Machine-learning estimates for known or invented materials (not first-principles results).

[ML-DFT (r2SCAN)] fcc Cu, isolated Ni impurity: heat of solution ΔH_sol from the pure element = 0.1 eV